Note: every value here is a machine-learned estimate of the named method's result; none was calculated or measured. Some random noise has been added.

Based on ML-estimated r2SCAN, the segregation energy (minimum dopant energy over interface sites minus its energy within the semiconductor) for the H interstitial at the boundary between Ge(111) and a film of Mo₃Ge (remark: an idealized interface) is estimated at about -0.94 eV.
For reference, the ML-estimated r2SCAN minimum segregation energy (interface minus semiconductor interior, at the most favourable site) for an interstitial Pt atom in the interfacial region of HfH₂/Si(001) (remark: an idealized interface) is about -2.0 eV.
The segregation energy for an interface between Zr₅Ge₃ and Ge(110) containing the Ag interstitial (remark: an idealized interface), according to ML-estimated r2SCAN, is about -2.2 eV.
Density functional theory with ML-estimated r2SCAN puts the solute segregation energy (energy with the dopant at its preferred interface site less that with it in the semiconductor) for substitutional Al at the interface of Ru on Si(110) (remark: an idealized interface) at -1.4 eV.
Next is the Zn_i defect at the junction of a-Al₀.₈Y₀.₂O₁.₅ and Ge(001) (remark: an idealized interface; a learned potential made the glass), where ML-estimated r2SCAN puts the segregation energy at -2.40 eV.
Property: segregation energy; system: Sb at a site normally held by Si sitting between the a-La₀.₈Si₀.₂O₁.₆ film and the Si(001) surface (remark: an idealized interface; a learned potential made the glass); ML-estimated r2SCAN value: -0.1 eV.
